Output of a DFT surrogate for real and hypothetical materials (not first-principles results)

## orthorhombic Co2Ca3O5Cl2 (Imm2)
ML-r2SCAN+U results
vib. free energy (200 K): 37.4 meV per atom

## BaCaSO3 (P-1)
ML-r2SCAN+rVV10 results
vib. free energy (200 K): 39.1 meV per atom

## orthorhombic MoSr2O4 (Pbca)
ML-r2SCAN+U results
vib. free energy (200 K): 39.9 meV per atom

## In3GaO6 (Ia-3)
ML-r2SCAN meta-GGA results
vib. free energy (200 K): 52.3 meV per atom